- tetragonal Ti$_2$Be (space group #140): ML-r²SCAN rigidity modulus 54 GPa
- orthorhombic Ta$_3$Ti$_3$IrRu$_5$ (space group #51): ML-r²SCAN rigidity modulus 104 GPa
- orthorhombic Mg$_4$CuCa$_3$O$_{12}$ (space group #26): ML-r2SCAN+U rigidity modulus 64 GPa
- rhombohedral LiGdTe$_2$ (space group #166): ML-r²SCAN rigidity modulus 19.4 GPa
- triclinic Na$_6$DyLuAt$_{12}$ (space group #2): ML-GGA-PBEsol rigidity modulus 6.1 GPa
- Nd3EuPa4O16 (space group F-43m): ML-r²SCAN rigidity modulus 83 GPa
- monoclinic NaCu$_3$MnTeO$_6$ (space group #5): ML-r2SCAN+U rigidity modulus 38.0 GPa
- triclinic ScU$_3$O$_{10}$ (space group #1): ML-r2SCAN+U rigidity modulus 59 GPa
- monoclinic Co$_5$Ni$_{24}$FeO$_{30}$ (space group #12): ML-r2SCAN+U rigidity modulus 99 GPa
- SrAuBi (space group P63/mmc): ML-r2SCAN+rVV10 rigidity modulus 25.4 GPa
- triclinic Mn$_2$Au$_2$O$_5$ (space group #2): ML-r2SCAN+U rigidity modulus 37.5 GPa
- monoclinic MoTe$_2$F (space group #12): ML-r2SCAN+rVV10 rigidity modulus 17.7 GPa
- NiAl2O4 (space group Pnma): ML-r2SCAN+U rigidity modulus 131 GPa
- orthorhombic Sc$_5$Si$_3$B$_{12}$ (space group #36): ML-r²SCAN rigidity modulus 157 GPa
- hexagonal CaZnOTe (space group #186): ML-r²SCAN rigidity modulus 27.7 GPa
- monoclinic Fe$_7$Co$_{24}$Ir (space group #8): ML-r²SCAN rigidity modulus 87 GPa
- triclinic Al$_8$Zn$_3$InTe$_3$As$_9$ (space group #2): ML-r2SCAN+rVV10 rigidity modulus 34.5 GPa
- LuVBi2 (space group P4/nmm): ML-r2SCAN+rVV10 rigidity modulus 30.3 GPa
- cubic MnZr$_7$ (space group #227): ML-r²SCAN rigidity modulus 33.8 GPa
- cubic Ni$_2$TiSn (space group #225): ML-r2SCAN+rVV10 rigidity modulus 52 GPa
- monoclinic Mg$_3$Mn(BF$_4$)$_8$ (space group #12): ML-r2SCAN+rVV10 rigidity modulus 15.4 GPa
- tetragonal sodium orthovanadate (space group #121): ML-r2SCAN+U rigidity modulus 18.2 GPa
- orthorhombic Sr$_2$Ir$_2$Sn (space group #71): ML-r²SCAN rigidity modulus 35.8 GPa
- orthorhombic MgAu$_2$HfO$_4$ (space group #60): ML-r²SCAN rigidity modulus 43.3 GPa